Estimated by a model fitted to DFT

I4/mcm Mo2B(101) on Pnma Ni2Si(101)
functional: surrogate r2SCAN+rVV10
separation work: 4.71 J/m2

layered lithium niobite (0001) on rhombohedral boron subphosphide (01-12)
functional: surrogate r2SCAN+rVV10
separation work: 0.85 J/m2

P4/mmm TiAlN2(110) [rock salt (100)] on P21/m ZrTe3(001)
functional: surrogate r2SCAN+rVV10
separation work: 1.12 J/m2

iridium(001) coating on hafnium silicate (101)
functional: surrogate r2SCAN+rVV10
remark: this method failed a lab check: a work of adhesion's change between two substrates
ideal work of separation (W$_{sep}$): 1.83 J/m2

Pnma IrGe(011) on P4/mmm TiAl(001)
functional: surrogate r2SCAN+rVV10
separation work: 4.23 J/m2

trigonal Li$_2$CeP$_2$(0001) on rhombohedral KPrO$_2$(0001)
functional: surrogate r2SCAN+rVV10
separation work: 0.48 J/m2

tetragonal tungsten disilicide (001) on antifluorite diiridium phosphide (100)
functional: surrogate r2SCAN+rVV10
separation work: 5.56 J/m2

Ag(111) on NbSi2(0001) (C40 structure)
functional: surrogate r2SCAN+rVV10
remark: this method has passed no lab check, and failed one on pairs that react
ideal work of separation (W$_{sep}$): 2.25 J/m2

Be(0001) on ZrO2(111) (baddeleyite structure)
functional: surrogate r2SCAN+rVV10
remark: this method failed a lab check: a work of adhesion's change between two substrates
ideal work of separation (W$_{sep}$): 1.19 J/m2

orthorhombic YCuS$_2$(100) on tetragonal lead titanate (100)
functional: surrogate r2SCAN+rVV10
separation work: 1.18 J/m2

rutile-type iridium oxide (100) on cubic vanadium nitride (100)
functional: surrogate r2SCAN+rVV10
separation work: 2.36 J/m2

3C-Ag(100) on orthorhombic yttrium monosilicide (010)
functional: surrogate r2SCAN+rVV10
separation work: 1.82 J/m2

hexagonal close-packed osmium(0001) on β-Ta$_2$N(0001)
functional: surrogate r2SCAN+rVV10
separation work: 6.38 J/m2

tetragonal Sr$_4$As$_2$O(001) on orthorhombic ScAlN$_2$(010) [wurtzite (10-10)]
functional: surrogate r2SCAN+rVV10
separation work: 1.87 J/m2

cubic perovskite potassium magnesium hydride (110) on tetragonal barium peroxide (001)
functional: surrogate r2SCAN+rVV10
separation work: 0.47 J/m2

cubic zinc telluride (110) on trigonal BaMg$_2$Bi$_2$(0001)
functional: surrogate r2SCAN+rVV10
separation work: 0.51 J/m2